Calculated results with some random noise added

## germanium, P on the Ge sublattice next to the In-on-Ge substitution
approximate HSE06 results
neutral-state association energy: 1.11 eV

## c-Si, nearest-neighbour configuration of one F atom in an interstitial position and As at a site normally held by Si
approximate HSE06 results
charge-neutral pair binding energy: 1.43 eV

## h-BN (space group P63/mmc), nearest-neighbor pair of boron in place of one nitrogen atom and aluminum substituting for boron
approximate HSE06 results
E_B (neutral): 0.8 eV

## monoclinic ZrO2, Al on Zr's site next to La on Zr's site
approximate HSE06 results
remark: the host may rearrange around Al_Zr–La_Zr(0); the host may rearrange around Al_Zr(+1); the host may rearrange around La_Zr(+2)
complex binding energy with E_F at the host's own trapped hole's level: 1.2 eV

## zinc-blende GaAs, complex of Ga in place of one As atom and Zn in place of one Ga atom
approximate HSE06 results
neutral binding energy: 1.16 eV

## bixbyite In2O3 (space group Ia-3), nearest-neighbour configuration of substitutional C on the O site and the W_In substitutional defect
approximate HSE06 results
remark: a level of C_O–W_In may be missing
complex binding energy with E_F at the conduction band's bottom: 2.74 eV

## zinc-blende CdTe (space group F-43m), As on Te's site next to a vacancy of Te
approximate HSE06 results
binding energy (positive if they attract) (between neutral defects): 0.56 eV

## monoclinic HfO2, Ca on Hf's site next to Lu on Hf's site
approximate HSE06 results
remark: the host may rearrange around Ca_Hf–Lu_Hf(+2); the host may rearrange around Ca_Hf(0)
energy gain upon Ca_Hf(0) + Lu_Hf(+1) + h⁺ → Ca_Hf–Lu_Hf(+2): 0.68 eV

## wurtzite GaN, vacancy on the Ga site beside an O_N substitution
approximate HSE06 results
binding energy of the pair in charge state -1: 1.98 eV

## β-Ga2O3, Fe replacing a Ga atom next to Zn at a Ga site
approximate HSE06 results
binding energy (positive if they attract) (Fe_Ga(0) + Zn_Ga(0) → Fe_Ga–Zn_Ga(0)): -0.03 eV

## zinc-blende GaP, complex of Zn substituting for Ga and the Zn_Ga substitutional defect at nearest-neighbour separation
approximate HSE06 results
binding energy (positive if they attract) (Fermi level at the conduction band's bottom): -0.53 eV

## sapphire (Al2O3), Si on Al's site next to Y on Al's site
approximate HSE06 results
remark: Si_Al–Y_Al(-3) may not be converged; some electrons of Si_Al–Y_Al(-3) may be the host's own; some electrons of Si_Al(-3) may be the host's own
binding energy (Fermi level at the conduction band's bottom): 1.07 eV

## 2H-WSe2 (space group P63/mmc), P on Se's site next to Re on W's site
approximate HSE06 results
remark: the donor level of Re_W is probably too deep
binding energy (positive if they attract) (between neutral defects): 1.82 eV

## fluorite CaF2, nearest-neighbour configuration of the Na-on-Ca substitution and Na substituting for Ca
approximate HSE06 results
pair binding energy (Na_Ca(-1) + Na_Ca(0) → Na_Ca–Na_Ca(-1)): -0.09 eV

## quartz (SiO2) (space group P3221), complex of S substituting for O and a Zr atom occupying a Si site
approximate HSE06 results
binding energy for E_F pinned at mid-gap: 0.1 eV

## cubic diamond (C), N on C's site next to Si on C's site
approximate HSE06 results
binding energy for N_C(0) + Si_C(0) → N_C–Si_C(0): 1.22 eV